Machine-learning estimates, not calculations

formula, theory, remark, work of separation W_sep [J m⁻²]
K2Te(111) (Fm-3m)/LuPO4(110) (I41/amd) junction, ML-predicted r²SCAN+rVV10, -, 0.53
TiB2(10-11) (P6/mmm)/Nb3Pt(110) (Pm-3n) junction, ML-predicted r²SCAN+rVV10, -, 4.48
IrGe4(10-10) (P3121)/Ag3Sn(100) (Pmmn) junction, ML-predicted r²SCAN+rVV10, -, 1.63
Ta3B2(110) (P4/mbm)/Zr2InN(0001) (P63/mmc) junction, ML-predicted r²SCAN+rVV10, -, 4.95
P4/mbm Ta3B2(110) on Pnma PdSi(101), ML-predicted r²SCAN+rVV10, -, 4.35
PtIn2(111) (Fm-3m)/ThRh3(111) (Pm-3m) junction, ML-predicted r²SCAN+rVV10, -, 2.4
Pnma Ni3B(011) on Pa-3 MgTe2(100), ML-predicted r²SCAN+rVV10, this method failed a lab check: work of separation, 1.89
Pa-3 MgSe2(100) on P4/nmm PrOI(001), ML-predicted r²SCAN+rVV10, -, 0.21
I4/mmm TiAl3(112) on Fm-3m SrO(100), ML-predicted r²SCAN+rVV10, this method failed a lab check: work of separation, 1.14
I41/amd Mg2NF(001) on Fm-3m Li2Te(111), ML-predicted r²SCAN+rVV10, -, 0.53
Fe(100) (Im-3m)/Ga2O3(01-12) (R-3c) junction, ML-predicted r²SCAN+rVV10, this method failed a lab check: work of separation, 1.89
interface between Pd(111) and HfGeO4(001), ML-predicted r²SCAN+rVV10, this method failed a lab check: a work of adhesion's change between two substrates, 1.08
interface between Mo(110) and Y2SiO5(−111), ML-predicted r²SCAN+rVV10, this method failed a lab check: a work of adhesion's change between two substrates, 1.37
ZnIn2Te4(001) (I-4)/ZnSe2(100) (Pa-3) junction, ML-predicted r²SCAN+rVV10, -, 0.57
P63/mmc Os(10-10) on F-43m InAs(110), ML-predicted r²SCAN+rVV10, this method failed a lab check: work of separation, 2.41
Pm-3m HoHg(110) on I41/amd YSi2(001), ML-predicted r²SCAN+rVV10, -, 2.13
ZrB2(11-20) (P6/mmm)/Ta2B(101) (I4/mcm) junction, ML-predicted r²SCAN+rVV10, -, 4.68
interface between Al(001) and diamond-type C(001), ML-predicted r²SCAN+rVV10, this method failed its lab check, 2.72
Fm-3m RbCl(110) on F-43m SiC(110), ML-predicted r²SCAN+rVV10, -, 0.63
Fm-3m ThGe(100) on Pm-3m ThRh3(100), ML-predicted r²SCAN+rVV10, -, 5.28
interface between Au(111) and HfC(110), ML-predicted r²SCAN+rVV10, "this method has passed no lab check, and failed one on pairs that react", 3.36
RuAl(100) (Pm-3m)/Ga2O3(100) (C2/m) junction, ML-predicted r²SCAN+rVV10, this method failed a lab check: work of separation, 2.46
interface between Hf(0001) and TaN-terminated Ta2N(−12−11), ML-predicted r²SCAN+rVV10, "this method has passed no lab check, and failed one on pairs that react", 4.54
C2/m TaSb2(001) on Pm-3m NdHg(111), ML-predicted r²SCAN+rVV10, -, 2.44
LaSe(100) (Fm-3m)/Ti3SiC2(10-12) (P63/mmc) junction, ML-predicted r²SCAN+rVV10, -, 1.58
HfSi(001) (Pnma)/SrMg2N2(10-11) (P-3m1) junction, ML-predicted r²SCAN+rVV10, this method failed a lab check: work of separation, 1.84
Pnma MoGe2(001) on P42/mnm MgSb2O6(100), ML-predicted r²SCAN+rVV10, this method failed a lab check: work of separation, 2.22
P63/mmc Ru(10-11) on P6222 NbGe2(10-10), ML-predicted r²SCAN+rVV10, -, 4.53
C2/c Cu6Sn5(001) on R-3m HgIn(01-12), ML-predicted r²SCAN+rVV10, -, 1.47
Cu2SiS3(010) (Cc)/Gd2Sn2O7(110) (Fd-3m) junction, ML-predicted r²SCAN+rVV10, -, 0.98
Hf(0001) (P63/mmc)/NbRu(110) (P4/mmm) junction, ML-predicted r²SCAN+rVV10, -, 4.68
Na(100) (Im-3m)/NaCl(100) (Fm-3m) junction, ML-predicted r²SCAN+rVV10, this method failed a lab check: work of separation, 0.14